1. amorphous Mg66Ti23As11 oxide: ML-r²SCAN (remark: a learned potential made the glass) formation energy E_f -2.8 eV atom⁻¹
2. amorphous Ge71Sr29 oxide: ML-r²SCAN (remark: a learned potential made the glass) formation energy E_f -2.4 eV atom⁻¹
3. amorphous Sb80Al20 oxynitride with 14% N: ML-r²SCAN (remark: a learned potential made the glass) formation energy E_f -1.7 eV atom⁻¹
4. amorphous Ge26S5Sb13Te56: ML-r2SCAN+D3 (remark: a learned potential made the glass) formation energy E_f 0.0 eV atom⁻¹
5. amorphous Si0.7La0.26Y0.04OxNy (N/(N+O) = 0.33): ML-r²SCAN (remark: a learned potential made the glass) formation energy E_f -2.5 eV atom⁻¹
6. amorphous Ge14Te86: ML-r2SCAN+D3 (remark: a learned potential made the glass) formation energy E_f 0.1 eV atom⁻¹
7. amorphous Al41Si41Mn18 oxynitride with 24% N: ML-r²SCAN (remark: a learned potential made the glass) formation energy E_f -2.4 eV atom⁻¹
8. amorphous Si0.62Al0.22Sc0.16O1.81: ML-r²SCAN (remark: a learned potential made the glass) formation energy E_f -3.1 eV atom⁻¹
9. amorphous Si0.48Hf0.43Y0.09O1.955: ML-r²SCAN (remark: a learned potential made the glass) formation energy E_f -3.1 eV atom⁻¹
10. amorphous Si0.53Sr0.31Al0.16O1.61: ML-r²SCAN (remark: a learned potential made the glass) formation energy E_f -3.1 eV atom⁻¹
11. amorphous Al0.48Si0.45Ti0.07O1.76: ML-r²SCAN (remark: a learned potential made the glass) formation energy E_f -3.0 eV atom⁻¹
12. amorphous As24Se72Si4: ML-r2SCAN+D3 (remark: a learned potential made the glass) formation energy E_f 0.0 eV atom⁻¹